amorphous Hf0.72Lu0.28O1.86 by ML-r²SCAN+rVV10 (remark: a learned potential made the glass) -> ΔEf -3.8 eV per atom
amorphous Zn0.08Sb0.17Te0.12Se0.63 by ML-r²SCAN+rVV10 (remark: a learned potential made the glass) -> ΔEf -0.1 eV per atom
amorphous Li66Nb24Sn10 oxide by ML-r²SCAN+rVV10 (remark: a learned potential made the glass) -> ΔEf -2.5 eV per atom
amorphous Ge0.27Se0.29S0.44 by ML-r²SCAN+rVV10 (remark: a learned potential made the glass) -> ΔEf -0.2 eV per atom
amorphous N71P14Ba8Na7 oxide by ML-r²SCAN+rVV10 (remark: a learned potential made the glass) -> ΔEf -1.5 eV per atom
amorphous Ga0.44B0.39Zn0.17O1.415 by ML-r²SCAN+rVV10 (remark: a learned potential made the glass) -> ΔEf -2.1 eV per atom
34.3Al₂O₃–34.3ZrO₂–22.9SiO₂–8.6La₂O₃ glass (mol%) by ML-r²SCAN+rVV10 (remark: a learned potential made the glass) -> ΔEf -3.4 eV per atom
amorphous Sb24Ge9Te67 by ML-r²SCAN+rVV10 (remark: a learned potential made the glass) -> ΔEf 0.0 eV per atom